Surrogate-model predictions

With surrogate HSE, we obtain for the Te(O)-N(O) associate in monoclinic Ga2O3 (remark: shallow levels aren't counted) a (+2/+1) CTL above the VBM of 1.5 eV.
Calculations on Cr diffusing interstitially in diamond-cubic Si (3+ charge state) with ML-HSE yield a migration barrier of 1.27 eV.
Calculations on Br on O's site next to interstitial vanadium (V, which isn't a vacancy) in HfO2 (Pca21) with surrogate HSE (remark: shallow levels aren't counted) yield a (+1/0) CTL above the VBM of 4.57 eV.
With ML-predicted HSE, we obtain for the Mg(Si)-Cr(C) associate in 4H-SiC an E_bind for Cr(C)^{+2} + Mg(Si)^{0} -> (Cr(C)-Mg(Si))^{+2} (isolated defects minus complex) of 2.02 eV.
With ML-HSE, we obtain for the O(N)-F(O) associate in sinoite (Si2N2O) an E_bind for F(O)^{-1} + O(N)^{+1} -> (F(O)-O(N))^{0} (isolated defects minus complex) of 1.71 eV.
Calculations on the S(N)-In(Al) associate in 2H-AlN with ML-HSE (remark: shallow levels aren't counted) yield a (+1/0) CTL below the CBM of 0.58 eV.
With ML-estimated HSE, we obtain for the Sr(Sn)-K(Sn) associate in alpha-SnO (P4/nmm) an E_bind for K(Sn)^{-1} + Sr(Sn)^{0} -> (K(Sn)-Sr(Sn))^{-1} (isolated defects minus complex) of 0.01 eV.
With ML-HSE, we obtain for the O(Zr)-F(O) associate in monoclinic ZrO2 (P2_1/c) an E_bind for F(O)^{+1} + O(Zr)^{-1} -> (F(O)-O(Zr))^{0} (isolated defects minus complex) of 0.87 eV.